Surrogate-model predictions

crystalline InGaZnO4, with Ga and Zn ordered in rows, Se on the O site paired with W replacing a Zn atom | ML-HSE06 | binding energy (positive if they attract) (Fermi level at the valence band's top) -2.14 eV
germanium, aluminum at a germanium site next to palladium in place of one germanium atom | estimated HSE06 | E_B (neutral) 0.66 eV